Estimates from a network trained on simulations for known or invented materials (not simulated directly):

an ML model of a dielectric-dependent hybrid with spin–orbit coupling run on β-Al₀.₇₅Ga₁.₂₅O₃/β-Al₀.₂₅In₀.₅Ga₁.₂₅O₃ interface, pseudomorphic on β-Al₀.₂₅Ga₁.₇₅O₃(010) (remark: this method failed a lab check) finished: band offset CBM(β-Al₀.₂₅In₀.₅Ga₁.₂₅O₃) − CBM(β-Al₀.₇₅Ga₁.₂₅O₃) = -1.13 eV
an ML model of a dielectric-dependent hybrid with spin–orbit coupling run on β-Al₀.₅In₀.₂₅Ga₁.₂₅O₃/β-Al₀.₇₅In₀.₂₅GaO₃ interface, pseudomorphic on β-Al₀.₅In₀.₂₅Ga₁.₂₅O₃(010) (remark: this method failed a lab check) finished: band offset CBM(β-Al₀.₇₅In₀.₂₅GaO₃) − CBM(β-Al₀.₅In₀.₂₅Ga₁.₂₅O₃) = 0.29 eV